Estimates for ideal, clean interfaces

ML-predicted r2SCAN+rVV10 run on TiN(100) (Fm-3m)/Ca4As2O(101) (I4/mmm) stack (remark: this method failed a lab check: work of separation) finished: work of separation = 0.83 J/m²
ML-predicted r2SCAN+rVV10 run on P-4m2 AlInAs2(100) [zincblende (110)] on Fm-3m CaS(100) finished: work of separation = 0.64 J/m²
ML-predicted r2SCAN+rVV10 run on TaN(10-10) (P-6m2)/Pd2B(101) (Pnnm) stack finished: work of separation = 1.69 J/m²
ML-predicted r2SCAN+rVV10 run on VC(110) covered by CoAl(110) (remark: this method has passed no lab check, and failed one on pairs that react) finished: work of separation = 4.29 J/m²
ML-predicted r2SCAN+rVV10 run on SnTe(100) (Fm-3m)/ZnP2(001) (P43212) stack finished: work of separation = 0.52 J/m²
ML-predicted r2SCAN+rVV10 run on α-silicon nitride-structured Si3N4(0001) covered by Os(0001) (remark: this method failed its lab check) finished: work of separation = 2.19 J/m²
ML-predicted r2SCAN+rVV10 run on P-3m1 CaCd2Sb2(0001) on R-3m RbYS2(10-14) finished: work of separation = 0.65 J/m²
ML-predicted r2SCAN+rVV10 run on Ta2Si(101) (I4/mcm)/MoB2(10-14) (R-3m) stack finished: work of separation = 4.25 J/m²
ML-predicted r2SCAN+rVV10 run on Ta3B2(110) (P4/mbm)/TaAs2(10-1) (C2/m) stack finished: work of separation = 3.99 J/m²
ML-predicted r2SCAN+rVV10 run on PdTe(0001) (P63/mmc)/TiN(100) (Fm-3m) stack finished: work of separation = 1.55 J/m²
ML-predicted r2SCAN+rVV10 run on I4/mmm TaNi2(001) on I4/mmm Pt2Si(100) finished: work of separation = 3.87 J/m²
ML-predicted r2SCAN+rVV10 run on ZrO2(111) (Fm-3m)/GeS(100) (Pnma) stack finished: work of separation = 0.41 J/m²